These calculated values have been blurred a little, so none is exact

1. monoclinic HfO2, complex of W substituting for Hf and the Hf monovacancy at nearest-neighbour separation: approximate HSE06 (remark: W_Hf–v_Hf can rearrange into a lower defect) transition level above valence band (-2/-3) 4.06 eV
2. alpha-GaN, complex of a Ge atom occupying a Ga site and an extra, interstitial F atom: approximate HSE06 charge transition level (+2/0) below the conduction band minimum 3.19 eV
3. tetragonal SrTiO3 (I4/mcm), Na in place of one Sr atom beside substitutional Mg on the Ti sublattice: approximate HSE06 (remark: sensitive to the host's soft mode; the perfect host can distort, which the reference lacks; the host may rearrange around Mg_Ti–Na_Sr(-1); the host may rearrange around Mg_Ti(0)) fixed-charge binding energy for Mg_Ti(0) + Na_Sr(-1) → Mg_Ti–Na_Sr(-1) 0.06 eV
4. 3C-SiC, C on Si's site next to a vacancy of Si: approximate HSE06 (remark: C_Si–v_Si can rearrange into a lower defect; v_Si can rearrange into a lower defect) binding energy with pair and constituents neutral 0.23 eV
5. Hf0.5Zr0.5O2 in hafnia's polar orthorhombic form, with Hf and Zr in alternate (001) planes, N in place of one O atom: approximate HSE06 (remark: the host may rearrange around N_O(+7); N_O(+7) may not be converged; the host may rearrange around N_O(+5); N_O(+5) may not be converged) ε(+7/+5) above the valence band maximum 0.65 eV
6. wurtzite ZnO (P63mc), copper replacing a zinc atom: approximate HSE06 energy of the +1/0 transition above the valence band top 0.24 eV
7. Si2N2O, As(N) diffusing via V(N) with charge +1, orthorhombic: approximate r2SCAN (remark: The program warned of excitonic_instability at the lowest form or on the highest hop, so an electronic state may not be the lowest; At the highest saddle the closed shell isn't the lowest electronic state) migration energy (along [0 0 1]) 3.67 eV
8. ZnTe (F-43m), P migration by the vacancy mechanism, zinc-blende, on Te's site, paired with a vacancy of Te, charge +1: approximate HSE06 kinetic barrier to long-range diffusion (in all three dimensions) 1.92 eV
9. diamond-cubic Ge (Fd-3m), Al on Ge's site next to N on Ge's site: approximate HSE06 position of the 0/-2 level above the VBM -0.34 eV
10. α-Al2O3, N at an O site beside N at an O site: approximate HSE06 fixed-charge binding energy for N_O(0) + N_O(+1) → N_O–N_O(+1) 1.91 eV
11. hexagonal La2O3 (P-3m1), V_O defect in the first coordination shell of one Ge atom in place of a host La atom: approximate HSE06 binding energy (positive if they attract) (Fermi level at the host's own trapped hole's level) 0.01 eV
12. monoclinic ZrO2 (P21/c), nearest-neighbor pair of gallium substituting for zirconium and substitutional aluminum on the zirconium sublattice: approximate HSE06 (remark: the host may rearrange around Al_Zr–Ga_Zr(+1); the host may rearrange around Al_Zr(+1)) binding energy (positive if they attract) (Al_Zr(+1) + Ga_Zr(0) → Al_Zr–Ga_Zr(+1)) 2 eV
13. zinc-blende GaAs, complex of substitutional Sn on the Ga sublattice and the As vacancy: approximate HSE06 (remark: Sn_Ga–v_As can rearrange into a lower defect; v_As can rearrange into a lower defect) pair binding energy at total charge +2 0.69 eV
14. zinc-blende SiGe, P on Ge's site next to P on Si's site, an ordered alloy: approximate HSE06 (remark: P_Ge–P_Si can rearrange into a lower defect) transition level above valence band (+1/0) 0.47 eV
15. B1 MgO, Ga_Mg-H_i complex: approximate HSE06 Fermi-level-dependent binding energy at mid-gap 0.05 eV
16. CdTe, mobile interstitial O with charge 0, zinc-blende: approximate r2SCAN hopping barrier for long-range diffusion (in all three dimensions) 0.8 eV
17. alpha-CaF2, calcium vacancy: approximate HSE06 (remark: the host may rearrange around v_Ca(+1); a lower state of v_Ca(+1) may be missing; the host may rearrange around v_Ca(0)) ε(+1/0) referenced to the valence band edge 1.22 eV
18. α-quartz GeO2, Al on the Ge sublattice immediately neighbouring substitutional N on the O site: approximate HSE06 (remark: Al_Ge–N_O(+2) has rearranged away from the named sites; the host may rearrange around Al_Ge–N_O(+2)) +2/+1 level, VBM-referenced 1.47 eV
19. 2H-WSe2, Ta on W's site next to a vacancy of W: approximate HSE06 binding energy at E_F = the valence band's top 0.65 eV
20. C (Fd-3m), substitutional O on the C sublattice beside O at a C site: approximate HSE06 +2/+1 level, VBM-referenced 2.22 eV
21. diamond cubic Si, lithium atom at an interstitial site beside zinc on the silicon site: approximate HSE06 (remark: at or just beyond a band edge in HSE06) energy of the +1/0 transition above the valence band top 0.2 eV
22. anatase TiO2, first-neighbour pair formed by Al substituting for Ti and the H_i defect: approximate HSE06 thermodynamic +1/0 level above the valence band 0.95 eV
23. rutile SnO2 (P42/mnm), zinc substituting for tin beside tantalum at a tin site: approximate HSE06 complex binding energy for total charge -1 1.52 eV
24. beta-Ga2O3, nearest-neighbor pair of Sn at a Ga site and In in place of one Ga atom: approximate HSE06 binding energy (positive if they attract) (Fermi level at the conduction band's bottom) 0.09 eV